hexagonal K8NbTe4At4 (P6_3/mmc, no. 194)
functional: ML-r2SCAN+rVV10
hole mass: 10.1 m_e

ReP4 (Pbca)
functional: ML-r²SCAN
hole mass: 0.85 m_e